Within ML-DFT-r2SCAN, the (100) surface of K3Na2LiP18 (P1) is found to have a surface energy σ of 0.20 J/m^2.